Estimates for ideal, clean interfaces

| Crystal | Functional | Remark | Work of separation [J m⁻²] |
|---|---|---|---|
| Ti2C(111) [Fd-3m]/LaB6(111) [Pm-3m] stack | ML-estimated r2SCAN+rVV10 | - | 4.2 |
| ZnWO4(010) [P2/c]/BaNiO3(11-20) [P63/mmc] stack | ML-estimated r2SCAN+rVV10 | - | 1.1 |
| Cr(100) [Im-3m]/NdSe2(100) [P21/c] stack | ML-estimated r2SCAN+rVV10 | this method failed a lab check: work of separation | 1.7 |
| Pnma Ni2Ge(101) on I4/mmm SrGa4(101) | ML-estimated r2SCAN+rVV10 | - | 2.7 |